# Surrogate-model predictions for known or invented materials (not simulated directly)

Task: estimate the ML-RPBE result for the PrCo4B(0001) surface (space group P6/mmm).
Answer: E_ads of OH (RPBE) -1.0 eV

Q: What does ML-BEEF-vdW, on RPBE's structures give for the (11-22) surface of MnFe3Co4 (space group P3m1)?
A: The OH adsorption energy (BEEF-vdW) is -0.8 eV.

Q: What does ML-RPBE give for the Au5Bi8(20-1) surface (space group C2/m)?
A: The RPBE adsorption energy of C is 4.3 eV.

Task: estimate the ML-RPBE result for the U3Cu3Sb4(100) surface (space group I-43d).
Answer: RPBE adsorption energy of C 2.7 eV

Task: estimate the ML-RPBE result for the Ca4Ti6CO5(111) surface (space group Pca2_1).
Answer: E_ads of CO (RPBE) -2.5 eV

Task: estimate the ML-RPBE result for the CaAl3(11-26) surface (space group R-3m).
Answer: RPBE adsorption energy of H -0.2 eV

Task: estimate the ML-DFT (r2SCAN) result for the Ca2Ga2Sn(010) surface (space group Cmmm).
Answer: HCOO adsorption energy using the regularized-restored SCAN (r²SCAN) functional -3.1 eV

Q: What does ML-RPBE give for the LaY2As3(01-13) surface (space group P-3m1)?
A: The RPBE adsorption energy of Cl is -1.3 eV.